Estimates only: a machine-learned model predicted what each named method would give, and no value below is a calculation or measurement. Some random noise has been added.

With exchange and correlation described by surrogate r2SCAN+rVV10, the film-substrate work of separation (including relaxation, with the impurity remaining on the surface where it is more stable) for the Nb(110)/LiYF4(101) boundary decorated with a sheet density of 1.1e15 H atoms per cm² (remark: this method failed a lab check: a work of adhesion's change between two substrates) is 0.6 J/m^2.
For the interfacial work of separation for In(101) on N-ended tungsten carbide-type TaN(0001) with F impurities at 7.5e14 cm⁻² between them (remark: this method has passed no lab check, and failed one on pairs that react), the surrogate r2SCAN+rVV10 value is 2.1 J/m^2.
Density functional theory with surrogate r²SCAN puts the film-substrate work of separation (including relaxation, with the impurity remaining on the surface where it is more stable) for an interface holding 2.3e14 Cl atoms per square centimetre between Rh(001) and MoN(10-11) (remark: not checked against measurements) at about 1.51 J/m^2.
Result for an overlayer of Au(001) on VN(110) with 1.33 ML of Zr at the buried interface (remark: this method has passed no lab check, and failed one on pairs that react), surrogate r2SCAN+rVV10 level, relaxed work of separation: 4.5 J/m^2.
Note on the Cd(0001)/β-gallia-type Al2O3(100) interface with 1.0e15 atoms/cm² of F (remark: this method failed a lab check: a work of adhesion's change between two substrates): relaxed work of adhesion with surrogate r2SCAN+rVV10 is about 1.19 J/m^2.
For the relaxed adhesion energy (work per area to split the interface, minimized over which surface keeps the impurity) of Be(0001) on YB2(10-11) with a sheet density of 6.3e14 B atoms per cm² where the two meet (remark: this method has passed no lab check, and failed one on pairs that react), surrogate r2SCAN+rVV10 yields 2.27 J/m^2.
As for an interface holding H at a dose of 4.0e14 cm^-2 between TiN(001) and MgO(110) (remark: not checked against measurements), the relaxed work of separation (cost per unit area of detaching the film, with the impurity on the more favourable face) with surrogate r²SCAN comes out at 1.11 J/m^2.
The surrogate r²SCAN data give the impurity-modified work of separation for the Pt3Sn(111)/MgF2(101) boundary decorated with S at 1/2 monolayer coverage (remark: not checked against measurements) as 0.1 J/m^2.
In this work, the relaxed work of separation (impurity left on the energetically preferred surface) for Cu(111) on NiSi(011) with Cl impurities at 3.8e14 cm⁻² where the two meet (remark: not checked against measurements) at the surrogate r²SCAN level is 0.6 J/m^2.
For Pt(001) bonded to BiOCl(001) with 7.9 atoms/nm² of Zr in between (remark: this method failed a lab check: a work of adhesion's change between two substrates), the relaxed interfacial work of separation at the surrogate r2SCAN+rVV10 level of theory is 1.4 J/m^2.
Surrogate r²SCAN puts the impurity-modified work of separation for a layer of CoAl(110) on a substrate of C54-type TiSi2(001) with 3.8 atoms of H per square nanometre sandwiched between them (remark: not checked against measurements) at about 2.7 J/m^2.
For an overlayer of Al(111) on ε-TaN-type TaN(11-20) with 1 ML of O at the buried interface (remark: this method has passed no lab check, and failed one on pairs that react), the relaxed work of separation at the surrogate r2SCAN+rVV10 level of theory is 1.6 J/m^2.
Within the surrogate r²SCAN approximation, the relaxed work of separation for the Ir(001)/Na2O(111) stack with F at a dose of 1.1e15 cm^-2 between the layers (remark: not checked against measurements) takes the value 1.4 J/m^2.
System: the Cu(111)-on-VB(101) interface carrying O impurities at 1.2e15 cm⁻² (remark: this method has passed no lab check, and failed one on pairs that react); functional: surrogate r2SCAN+rVV10; work of separation after relaxation: about 0.93 J/m^2.
With surrogate r²SCAN, the relaxed film-substrate work of separation for the Cu(111)/baddeleyite-type HfO2(-111) interface with F impurities at 1.1e15 cm⁻² (remark: not checked against measurements) is about 1.2 J/m^2.
The surrogate r2SCAN+rVV10 result for the relaxed work of adhesion of Os(0001)/Nb2O5(111) with 4.0e14 H atoms per square centimetre between film and substrate (remark: this method failed a lab check: a work of adhesion's change between two substrates) is about 1.5 J/m^2.
At the surrogate r2SCAN+rVV10 level, the relaxed separation work (lower of the values for leaving the impurity on the film or on the substrate) for the Zn(0001)/Li2O(110) stack with N at 0.20 monolayer coverage between the layers (remark: this method failed a lab check: a work of adhesion's change between two substrates) is 1.1 J/m^2.
